Estimates, from a fitted model

Columns: ML-estimated band gap [eV]; ML-estimated bulk modulus B [GPa]; ML-estimated thermal conductivity k [W/(cm K)]; ML-estimated mean atomic volume [Å³]; ML-estimated isotropic shear modulus [GPa]
Ga2CuBr8 = 2.7 10.7 0.0086 31 5.9
Sr2Al0.2Nd0.8SbO6 = 4.3 138 0.0193 14.2 66
EuAl2S4 = 3.0 43.2 0.0195 23 25
Li2PdS2 [Immm] = 1.4 51 0.0319 16.6 21
Pd(CoI6)2 = 1.2 12.4 0.0094 38 6.5
SnC2S4B4 = 2.2 46.3 0.098 15.6 37
ScYTi2S2O5 [I4/mmm] = 1.8 120 0.0285 14.4 58
Rb2NaVCl6 [Fm-3m] = 2.6 22.2 0.0101 26 11
Y3Mg2Sb3O14 = 4.7 167 0.0267 11.9 90
KAsN2O6 = 3.7 22.3 0.0157 14.4 11
arsenic pentachloride [C2/m] = 3.1 7.8 0.0133 29 4.5
Mg6FeC2N7 = 2.8 101 0.0477 11.8 45
MgNiSb4S8 = 1.1 36.2 0.0108 22 21
Al2Ag2Bi2S2.55O0.45Cl8 = 2.3 21.1 0.00401 26 9
Ba3Eu3.9Y0.1O9 = 3.6 101 0.0233 17.2 47
AsH2NF2 = 5.6 13.2 0.0148 11.9 8
Tl0.8Li0.2PAuSe3 = 1.7 27.2 0.0053 25 11
Bi1.19Sb0.81S3 = 1.3 34.2 0.0078 25 18
KScTe2 = 1.7 31.9 0.0191 32 20
Rb3GaAs2 = 1.1 18.3 0.0096 36 8
Mg10AgP7O28 = 5.7 111 0.0355 11.3 57
Na2TiSeO6 = 3.3 72 0.0230 12.2 45
Cs4.2K1.8InTe4Cl [P63mc] = 2.5 14.9 0.00324 44 7.0
AgBiPtS3 = 0.9 53 0.0070 21 18
ZnAg2SiTe4 [I-4] = 1.6 43.0 0.0074 29 17
Cu2CdGeS2.1Se1.9 = 1.7 70 0.0169 21 25
Mo0.26W0.74S1.46Se0.54 = 1.9 57 0.365 18.4 41
ZnCu2Si0.95Sn0.05S4 = 2.8 92 0.0224 18.3 35
ZnS0.1O0.9 = 2.9 129 0.112 12.8 42
CuBiTeCl2 = 1.0 37.9 0.0071 26 14
Sn3IO5F = 2.7 67 0.0321 16.6 34
Nd2MoI2O11 = 3.4 68 0.0114 14.8 30